Task: estimate the ML-r2SCAN meta-GGA result for largely disordered ScTc on amorphous ZrO2 (remark: a learned potential made the glass).
Answer: work of separation with slabs frozen at the interface geometry 4.89 J/m^2

Q: What does ML-r2SCAN meta-GGA give for ZrO₂ covered by Mo₃Re (remark: a learned potential made the glass)?
A: The work of separation with slabs frozen at the interface geometry is 2.99 J/m^2.

Q: What does ML-r2SCAN meta-GGA give for ZrO₂ covered by W₃Pb, with 2 O/nm² at the interface (remark: a learned potential made the glass)?
A: The work of separation with slabs frozen at the interface geometry is 1.60 J/m^2.

Q: What does ML-r2SCAN meta-GGA give for HfO₂ covered by Os₃Lu, with 2 O/nm² at the interface (remark: a learned potential made the glass)?
A: The work of separation with slabs frozen at the interface geometry is 3.64 J/m^2.

Q: What does ML-r2SCAN meta-GGA give for HfO₂ covered by AuPt (remark: a learned potential made the glass)?
A: The work of separation with slabs frozen at the interface geometry is 1.02 J/m^2.

Q: What does ML-r2SCAN meta-GGA give for ZrO₂ covered by Ca₃Ni (remark: a learned potential made the glass)?
A: The work of separation with slabs frozen at the interface geometry is 3.14 J/m^2.

Q: What does ML-r2SCAN meta-GGA give for SiO₂ covered by largely disordered Ta₃Ca (remark: a learned potential made the glass)?
A: The work of separation with slabs frozen at the interface geometry is 3.54 J/m^2.

Q: What does ML-r2SCAN meta-GGA give for Al₂O₃ covered by largely disordered Y₃Lu, with 4.5 O/nm² at the interface (remark: a learned potential made the glass)?
A: The work of separation with slabs frozen at the interface geometry is 4.01 J/m^2.

Q: What does ML-r2SCAN meta-GGA give for crystalline IrMo on amorphous SiO2 (remark: a learned potential made the glass)?
A: The work of separation with slabs frozen at the interface geometry is 1.49 J/m^2.

Task: estimate the ML-r2SCAN meta-GGA result for HfO₂ covered by Ir₃Be, with 2 O/nm² at the interface (remark: a learned potential made the glass).
Answer: work of separation with slabs frozen at the interface geometry 2.76 J/m^2

Q: What does ML-r2SCAN meta-GGA give for Al₂O₃ covered by CoPb (remark: a learned potential made the glass)?
A: The work of separation with slabs frozen at the interface geometry is 0.18 J/m^2.

Task: estimate the ML-r2SCAN meta-GGA result for HfO₂ covered by Pb₃Ag (remark: a learned potential made the glass).
Answer: work of separation with slabs frozen at the interface geometry 0.25 J/m^2

Q: What does ML-r2SCAN meta-GGA give for Al₂O₃ covered by AuLa (remark: a learned potential made the glass)?
A: The work of separation with slabs frozen at the interface geometry is 2.47 J/m^2.

Q: What does ML-r2SCAN meta-GGA give for HfSiO₄ covered by Tc₃Ag (remark: a learned potential made the glass)?
A: The work of separation with slabs frozen at the interface geometry is 0.73 J/m^2.

Q: What does ML-r2SCAN meta-GGA give for Al₂O₃ covered by crystalline W₃TiN₄ (remark: a learned potential made the glass)?
A: The work of separation with slabs frozen at the interface geometry is 1.25 J/m^2.

Q: What does ML-r2SCAN meta-GGA give for LuNb on amorphous Al2O3 (remark: a learned potential made the glass)?
A: The work of separation with slabs frozen at the interface geometry is 3.57 J/m^2.

Q: What does ML-r2SCAN meta-GGA give for SiO₂ covered by OsZr (remark: a learned potential made the glass)?
A: The work of separation with slabs frozen at the interface geometry is 2.28 J/m^2.

Q: What does ML-r2SCAN meta-GGA give for HfO₂ covered by largely disordered La₃Ir (remark: a learned potential made the glass)?
A: The work of separation with slabs frozen at the interface geometry is 3.45 J/m^2.

Q: What does ML-r2SCAN meta-GGA give for largely disordered TcTi on amorphous ZrO2 (remark: a learned potential made the glass)?
A: The work of separation with slabs frozen at the interface geometry is 4.13 J/m^2.

Q: What does ML-r2SCAN meta-GGA give for SiO₂ covered by CaNi (remark: a learned potential made the glass)?
A: The work of separation with slabs frozen at the interface geometry is 2.06 J/m^2.

Task: estimate the ML-r2SCAN meta-GGA result for SiO₂ covered by InHf (remark: a learned potential made the glass).
Answer: work of separation with slabs frozen at the interface geometry 0.43 J/m^2

Task: estimate the ML-r2SCAN meta-GGA result for HfSiO₄ covered by crystalline NbN, with 7 O/nm² at the interface (remark: a learned potential made the glass).
Answer: work of separation with slabs frozen at the interface geometry 2.49 J/m^2

Q: What does ML-r2SCAN meta-GGA give for crystalline V3HfC4 on amorphous ZrO2 with 4.5 O/nm² between them (remark: a learned potential made the glass)?
A: The work of separation with slabs frozen at the interface geometry is 3.75 J/m^2.

Task: estimate the ML-r2SCAN meta-GGA result for crystalline Nb3ZrN4 on amorphous HfO2 with 7 O/nm² between them (remark: a learned potential made the glass).
Answer: work of separation with slabs frozen at the interface geometry 4.29 J/m^2